Surrogate-model predictions

| Formula | Functional | Remark | Ideal work of separation [J m-2] |
|---|---|---|---|
| cubic Mo3Ga(100) on body-centered tetragonal In(001) | surrogate r2SCAN+rVV10 | - | 2.81 |
| B2 VTc(110) on orthorhombic Si2CN4(100) | surrogate r2SCAN+rVV10 | this method failed a lab check: work of separation | 2.17 |
| orthorhombic ZrSi(010) on hexagonal SrCuAs(10-10) | surrogate r2SCAN+rVV10 | this method failed a lab check: work of separation | 1.35 |
| Cmcm Pd3Te2(010) on P-6m2 NbN(10-10) | surrogate r2SCAN+rVV10 | - | 1.29 |